Predictions of a model fitted to DFT for real and hypothetical materials (not calculations):

MoO3(100)/BeS(111)B; ML-r2SCAN+rVV10 with HSE06 band edges; valence offset (film less substrate): -2.25 eV
BeSiN2(010)/hexagonal BN(0001); ML-r2SCAN+rVV10 with HSE06 band edges; valence offset (film less substrate): -0.89 eV